These calculated values have been blurred a little, so none is exact.

The value we adopt for the approximate r²SCAN lowest calculated energy vs. the NN pair (charge +4, separation 4.36 Å) of the $\mathrm{P_{C}}$-$\mathrm{F_{C}}$ associate in 4H-SiC (P6$_3$mc) (remark: F_C–P_C(+4) may not be converged) is about -0.07 eV.
Estimated lowest calculated energy vs. the NN pair (charge -4, separation 4.5 Å) for the $\mathrm{Va_{Ga}}$-$\mathrm{Cd_{Ga}}$ associate in hexagonal GaN (remark: Cd_Ga–v_Ga(-4) may not be converged; Cd_Ga–v_Ga can rearrange into a lower defect) (approximate r²SCAN): about -0.7 eV.
Checked the approximate r²SCAN lowest calculated energy vs. the NN pair (charge 0, separation 4.24 Å) for the $\mathrm{N_{O}}$-$\mathrm{F_{O}}$ associate in cubic Sc$_2$O$_3$ (Ia$\bar{3}$) and got about -0.05 eV.
With exchange and correlation described by approximate r²SCAN, the lowest calculated energy vs. the NN pair (charge +3, separation 4.26 Å) for the $\mathrm{Va_{O}}$-$\mathrm{Sb_{Sn}}$ associate in rutile SnO$_2$ is about -0.8 eV.
Approximate r²SCAN puts the lowest calculated energy vs. the NN pair (charge +3, separation 2.52 Å) for the $\mathrm{S_{C}}$-$\mathrm{P_{C}}$ associate in C (Fd$\bar{3}$m) (remark: P_C–S_C(+3) may not be converged) at about -1.32 eV.
We consider As on Ga's site next to Be on Ga's site in zinc-blende GaAs (F-43m), for which the approximate r²SCAN lowest calculated energy vs. the NN pair (charge +1, separation 5.67 Å) is about 0.31 eV.
For a system consisting of the $\mathrm{Ga_{As}}$-$\mathrm{B_{Ga}}$ associate in ZB GaAs (remark: B_Ga–Ga_As(-2) can rearrange into a lower defect; B_Ga–Ga_As can rearrange into a lower defect), the approximate r²SCAN lowest calculated energy vs. the NN pair (charge -2, separation 4.7 Å) is 0.48 eV.
Using approximate r²SCAN, we find that the lowest calculated energy vs. the NN pair (charge -1, separation 3.75 Å) for the $\mathrm{F_{O}}$-$\mathrm{Ca_{Zr}}$ associate in m-ZrO$_2$ is 0.54 eV.
For Al on Ga's site next to Zn on Ga's site in wurtzite GaN (P63mc), approximate r²SCAN gives the lowest calculated energy vs. the NN pair (charge -1, separation 4.5 Å) as -0.04 eV.
At the approximate r²SCAN level, the lowest calculated energy vs. the NN pair (charge 0, separation 4.44 Å) for the $\mathrm{Va_{S}}$-$\mathrm{Va_{S}}$ associate in tungstenite (WS$_2$) (P6$_3$/mmc) is 0.50 eV.
The table lists the approximate r²SCAN lowest calculated energy vs. the NN pair (charge 0, separation 3.68 Å) for the $\mathrm{Zr_{La}}$-$\mathrm{N_{O}}$ associate in hexagonal La$_2$O$_3$ as about 0.56 eV.
Based on approximate r²SCAN, the lowest calculated energy vs. the NN pair (charge 0, separation 4.41 Å) for the $\mathrm{F_{O}}$-$\mathrm{Al_{Ge}}$ associate in tetragonal GeO$_2$ is estimated at 0.28 eV.
The lowest calculated energy vs. the NN pair (charge -2, separation 4.78 Å) that approximate r²SCAN assigns to the $\mathrm{Va_{In}}$-$\mathrm{F_{O}}$ associate in bixbyite In$_2$O$_3$ is about 0.72 eV.
[approximate r²SCAN] The lowest calculated energy vs. the NN pair (charge +2, separation 4.03 Å) for F on O's site next to Zr on In's site in bixbyite In2O3 (Ia-3) is -0.1 eV.
Applied to the $\mathrm{Y_{Hf}}$-$\mathrm{N_{O}}$ associate in ZrHfO$_4$ (Pc, atomically ordered alloy), approximate r²SCAN gives the lowest calculated energy vs. the NN pair (charge -2, separation 4.19 Å) as -0.2 eV.
For the lowest calculated energy vs. the NN pair (charge -3, separation 4.76 Å) of the $\mathrm{Va_{Sn}}$-$\mathrm{Nb_{Sn}}$ associate in cassiterite (SnO$_2$) (remark: Nb_Sn–v_Sn can rearrange into a lower defect), approximate r²SCAN yields about 1.85 eV.
Note on P on S's site next to W on Mo's site in 2H-MoS2 (P63/mmc): lowest calculated energy vs. the NN pair (charge -1, separation 3.98 Å) with approximate r²SCAN is -0.07 eV.
